# Learned estimates of DFT results (not calculations)

* amorphous Sb63Ge29Ti8 oxynitride with 19% N: ML-DFT-r2SCAN (remark: a learned potential made the glass) static dielectric constant 18.1
* lanthanum(001) on top of aluminum fluoride (011̄2): ML-r²SCAN+rVV10 with HSE06 band edges electron barrier 2.18 eV
* PtBi on H-terminated diamond(110): ML-r²SCAN with HSE06 band edges (remark: this method failed a lab check) electron barrier 4.91 eV
* SiCN:H glass (5 at.% Si, 54 at.% C, 7 at.% N and 34 at.% H, 2.760 g/cm3): ML-r²SCAN+rVV10 (remark: a learned potential made the glass) Young's modulus 392 GPa
* Al₀.₀₆₂₅Ga₀.₉₃₇₅As₀.₁₈₇₅Sb₀.₈₁₂₅/Al₀.₅₆₂₅Ga₀.₄₃₇₅As₀.₁₂₅Sb₀.₈₇₅ interface on a (001) In₀.₂₅Al₀.₇₅Sb substrate: ML-HSE06+SOC (remark: this method failed a lab check) electron barrier from the first layer into the second 0.58 eV
* Pd2Ir3Mg2 [Cmmm]: ML-DFT-r2SCAN plasma frequency 4.99 eV
* Cs₃K₃Si₂O₇ (1 1 0) surface [Cmmm, No. 65]: ML-DFT-r2SCAN surface energy 0.33 J/m²
* R3m InGaZnO4(11-20) on Fm-3m LaP(100): ML-r²SCAN+rVV10 with HSE06 band edges valence offset (film less substrate) -2.63 eV
* Si₂₄.₈Al₆.₅Ta₂.₇O₆₆ glass: ML-DFT-r2SCAN (remark: a learned potential made the glass) formation energy -2.94 eV/atom
* filled skutterudite NdPt₄Ge₁₂: ML-DFT-r2SCAN (remark: 4f levels left out) predicted band gap 0.00 eV
* Ga₂₅.₉Ta₁₀.₁O₆₄ glass: ML-r²SCAN+rVV10 (remark: a learned potential made the glass) density 6.06 g/cm³
* Ta₃Bi (1 1 1) surface [Pm3̄n, No. 223]: ML-r²SCAN+rVV10 surface energy 2.17 J/m²